Estimates, from a fitted model

# ML-estimated heat of formation [eV/at.]; ML-estimated bulk modulus [gigapascals]; ML-estimated atomic volume Ω [Å³/atom]
Ag2PtO3 [P21/m] -0.40 100 13.2
Si3Cu -0.01 100 17.2
CdMnS3 -0.71 68 20
Cs6NaNi2Cl11 -1.9 17 32
InLi3N2 -0.49 90 10.1
ordered V2Mo0.5W2.5O13 -2.2 47 14.9
LaNiCl5 -2.0 35 24
CsKS -1.3 19 36
Mn3SiO8 -2.1 190 9.5
MnFe2 -0.02 140 12.1
Mg2FeO3 [P-3m1, no. 164] -2.6 160 9.8
Rb2KNdCl6 -2.4 17 34
Zn6Be2Ge3H10O19 -1.7 80 10.2
Tl5Mo2S4Cl9 -0.9 20 27
TaAsO5 -2.3 67 14.6
lead(IV) bromide -0.56 11 36